According to ML-r2SCAN, a MgO2(1 1 0) slab [C2/c, #15] (from the bulk band edges) has an ionization energy of 6.2 eV.
At the ML-r2SCAN+rVV10 level, the single-layer gallium selenide/purple plague (111) interface shows an unrelaxed interfacial cleavage energy of 0.3 J m-2.
At the ML-r2SCAN with HSE06 band edges level, a S substitutional on O in BiGaTeO6 [P312, #149] (growth conditions most conducive to defect formation) (remark: further charges may be stable) shows an E_form (E_F at midgap) of 3.7 eV.
At the ML-r2SCAN level, Pt2Al [Cmcm, #63] shows an intraband plasma frequency of 4.7 eV.
According to ML-r2SCAN+U+rVV10, Na5VCl8 [Cmmm, #65] (remark: without LO-TO splitting) has a highest Γ-point phonon frequency of 305 cm-1.
According to ML-HSE06 on a learned potential's paths, Ca migration by the vacancy mechanism in Ca2Sn7O16 [R-3] (charge: 2, path: the easiest) has a diffusion energy barrier of 1.8 eV.
At the ML model of a dielectric-dependent hybrid + spin-orbit coupling level, the β-AlGaO3/β-Al0.75In0.5Ga0.75O3 interface grown on β-Ga2O3(−201) (remark: this method failed a lab check) shows a conduction band discontinuity ΔE_c (positive if higher in the second layer) of -0.6 eV.
According to ML-r2SCAN with HSE06 band edges, a B substitutional on C in BeCO3 [P6_3/m, #176] (remark: further charges may be stable) has a (0/1-) level relative to the valence band maximum of 2.6 eV.